Y5Ge3 on α-Ga2O3(0001) by ML-r2SCAN with HSE06 band edges (remark: this method failed a lab check) -> Schottky barrier to the conduction band 0.00 eV
TiScGa5 (space group P4/mmm) by ML-r2SCAN meta-GGA -> intraband plasma frequency 5.08 eV
AlTaO4 (space group Pnc2) by ML-r2SCAN meta-GGA -> CBM effective mass 2.10 m_e
K4Y3BiTe8 (potassium yttrium bismuth telluride) (space group R-3m, #166) by ML-r2SCAN+rVV10 -> CBM effective mass 0.54 m_e
KSrTaTcO6 (space group Cmmm, #65) by ML-HSE06 hybrid DFT (remark: without LO-TO splitting) -> highest optical phonon frequency at Γ 881 1/cm
I4/m Nb5Se4(100) on Fd-3m Re(111) by ML-r2SCAN+rVV10 (remark: this method failed a lab check) -> work of separation 2.07 J/m^2
intermetallic Ti3Pt4Pd (space group Pmmm, #47), Va_{Ti}× defect, titanium chemical potential at its upper limit by ML-r2SCAN meta-GGA -> E_form 2.35 eV
In0.625Al0.1875Ga0.1875As/Si0.90625Sn0.09375 on GaAs(001) by ML-HSE06 with spin–orbit coupling (remark: this method failed a lab check) -> VBM of the first layer relative to the second layer 0.07 eV
a-Ta–Ba–O (24.4 at.% Ta, 7.3 at.% Ba and 68.3 at.% O) by ML-r2SCAN with HSE06's shift (remark: a learned potential made the glass; this method failed a lab check) -> predicted Tauc optical gap 4.81 eV
Ag3Sc on amorphous ZrO2 by ML-r2SCAN meta-GGA (remark: a learned potential made the glass; this method failed a lab check) -> effective work function (EWF) 3.69 eV
CaTiSeO6 (space group P4_1, #76) by ML-HSE06 hybrid DFT -> predicted energy band gap 3.79 eV
C2/m TaTe2(20-1) on Pm-3m SmRh(100) by ML-r2SCAN+rVV10 (remark: this method failed a lab check) -> work of separation 2.14 J/m^2
β-Ga2O3/β-Ga0.75Al1.25O3 interface, strained to β-Al1.5In0.25Ga0.25O3 (001) by an ML model of a dielectric-dependent hybrid with spin–orbit coupling (remark: this method failed a lab check) -> VBM of the first layer relative to the second layer 0.20 eV
Tl2C2O4 (space group P2_1/c, #14) by ML-r2SCAN meta-GGA -> orientation-averaged linear expansion coefficient α(300 K) 21.9 ppm/K
amorphous Mo60Hf21Si19 oxide by ML-r2SCAN+rVV10 (remark: a learned potential made the glass) -> ρ 4.92 g/cm3
AcMg2In2BiSe8 (space group Imma, #74) by ML-r2SCAN meta-GGA (remark: without LO-TO splitting) -> highest optical phonon frequency at Γ 266 1/cm
amorphous Sb22Si5Se73 by ML-HSE06 hybrid DFT (remark: a learned potential made the glass) -> predicted electronic band gap ignoring tail states 1.62 eV
Mg2ZnO3 (magnesium zinc oxide) (space group Immm, #71) by ML-r2SCAN0 -> static relative permittivity 12.3
a-La–Si–Ba–Hf–O (20.7 at.% La, 8 at.% Si, 4.6 at.% Ba, 5 at.% Hf and 61.7 at.% O) by ML-r2SCAN+rVV10 (remark: a learned potential made the glass) -> E 76 GPa
a-Y–Bi–Hf–O (24.8 at.% Y, 7.4 at.% Bi, 6.6 at.% Hf and 61.3 at.% O) by ML-r2SCAN meta-GGA (remark: a learned potential made the glass) -> total dielectric constant (electronic + ionic) 20.8
Sc4Mn2TeS7 (space group Pnnm, #58) by ML-HSE06 hybrid DFT -> predicted energy band gap 1.71 eV
P42/mnm RuO2(110) on C2/m As2Te3(001) by ML-r2SCAN+rVV10 with HSE06 band edges (remark: this method failed a lab check) -> Schottky barrier to the conduction band 0.36 eV
CaZrO3(001)/YN(100) heterostructure by ML-r2SCAN+rVV10 with HSE06 band edges -> VBM of the film relative to the substrate -2.73 eV
MnFe3Au4 (space group P4/mmm), (001) surface by ML-r2SCAN meta-GGA -> work function Φ 4.50 eV